Surrogate-model predictions

Within ML-predicted r2SCAN+rVV10, I41/amd Sn(110) on Pn-3m Cu2O(110) (remark: this method failed a lab check: work of separation) is found to have a work of separation of 1.63 J/m².